Surrogate-model predictions

At the ML-HSE06 level, the nearest-neighbour pair of the Sn_Si substitutional defect and Hf substituting for Si in β-Si3N4 (remark: shallow levels aren't counted) shows a transition level above valence band (0/-2) of 3.99 eV.
At the estimated HSE06 level, interstitial Ni as a nearest neighbour of the F_C substitutional defect in 4H-SiC (remark: shallow levels aren't counted) shows a E(+1/0) − E_VBM of 2.26 eV.